At the ML-r²SCAN level, GaNdO3 (space group R-3c, no. 167) (for T = 300 K) shows a lattice contribution to the thermal diffusivity of 1.11 mm²/s.
According to ML-r²SCAN, La2FeCuAs2O2 (space group P-4m2) (at 300 K) has a lattice contribution to the thermal diffusivity of 2.90 mm²/s.
According to ML-r²SCAN, Rb2Ge(IO3)6 (space group R-3, no. 148) (for T = 300 K) has a lattice contribution to the thermal diffusivity of 0.73 mm²/s.
According to ML-r²SCAN, Nd3LaO6 (space group Cmc2_1, no. 36) (for T = 300 K) has a lattice contribution to the thermal diffusivity of 1.66 mm²/s.
At the ML-r²SCAN level, NaCsO2 (space group C2/m, no. 12) (for T = 300 K) shows a lattice contribution to the thermal diffusivity of 0.94 mm²/s.
According to ML-r²SCAN, Sc2S3 (space group R-3) (at 300 K) has a lattice contribution to the thermal diffusivity of 3.44 mm²/s.
According to ML-r²SCAN, CoSbTe3 (space group Pnma, no. 62) (for T = 300 K) has a lattice contribution to the thermal diffusivity of 1.11 mm²/s.
According to ML-r²SCAN, Y3CuO6 (space group P2/m, no. 10) (for T = 300 K) has a lattice contribution to the thermal diffusivity of 2.55 mm²/s.